Q: What does ML-r²SCAN give for amorphous Co80Ta13W7 (remark: a learned potential made the glass; the modulus is about 15% above a fully relaxed glass's)?
A: The elastic modulus is 172 GPa.

Task: estimate the ML-r2SCAN+rVV10 result for amorphous Au78Hf19S3 oxide (remark: a learned potential made the glass).
Answer: elastic modulus 64 GPa

Q: What does ML-r2SCAN+rVV10 give for amorphous GeO2-TiO2 (26 mol% TiO2, balance GeO2) (remark: a learned potential made the glass)?
A: The elastic modulus is 51.4 GPa.

Task: estimate the ML-r2SCAN+rVV10 result for amorphous Bi2O3-Nb2O5-ZrO2 (molar ratio 58.3:15.7:26.1) (remark: a learned potential made the glass).
Answer: elastic modulus 57 GPa